Formula & Space group & Case & Functional & Remark & Result \\
\hline
MgCO3 (10-14) [R-3c] on Tm2O2S (0001) [P-3m1] & - & - & ML-r²SCAN+rVV10 with HSE06 band edges & 4f levels left out & valence-band edge of MgCO3 above that of Tm2O2S -2.42 eV \\
C26H24F6Tc2O2Pt & P-1 & - & ML-r²SCAN+rVV10 & - & estimated E_gap 2.38 eV \\
GeTe (11-20) [R3m]/ZnGeP2 (110) [I-42d] junction & - & - & ML-r²SCAN+rVV10 & this method failed a lab check & ideal work of separation (W_sep) 0.78 J m-2 \\
LaTbZrCl2O4 & P21 & interchange of one Cl atom and one La atom, charge: 0 & ML-r2SCAN & - & close anti-site pair energy 6.56 eV \\
Zn2AlPN4 & I-4 & - & ML-HSE06 with spin-orbit coupling where it matters, over all directions & - & conduction-band effective mass 0.37 m0 \\
Al2V2S5 & R-3m & - & ML-HSE06 & - & estimated E_gap 1.86 eV \\
Sr2MgAl2 & Immm & - & ML-r2SCAN & - & ΔHf -0.17 eV per atom \\
Nb2AlC (0001) [P63/mmc]/CaSO4 (100) [Cmcm] junction & - & - & ML-r²SCAN+rVV10 & this method failed a lab check & ideal work of separation (W_sep) 0.89 J m-2 \\
LaAgZnIn & F-43m & (100)-oriented surface & ML-r2SCAN & - & workfunction 3.92 eV \\
Fe3Ni2Si5 & P212121 & (100)-oriented surface & ML-RPBE & - & ΔE_N (RPBE) 0.11 eV \\
Yb7Ti4Mn3Ga8Pd7 & C222 & - & ML-r2SCAN & - & plasma frequency 1.66 eV \\
Th5Sc5AlZnPt12 & P4/mmm & - & ML-PBEsol & - & modulus of rigidity (G) 34.9 GPa \\
Ga2SiPo & I-42d & - & ML-r²SCAN+rVV10 & - & ΔHf -0.05 eV per atom \\
Dy5Zr4Cu2P12Ru21 & R-3m & - & ML-r2SCAN & - & modulus of rigidity (G) 96 GPa \\
Sn (elemental tin) & I41/amd & Al at infinite dilution & ML-r2SCAN & - & heat of solution with respect to the pure elemental solute 0.38 eV \\
Pt (001)/rhombohedral perovskite-type LaAlO3 (10−14) & - & - & ML-r²SCAN+rVV10 with HSE06 band edges & - & Schottky barrier to the conduction band 2.37 eV \\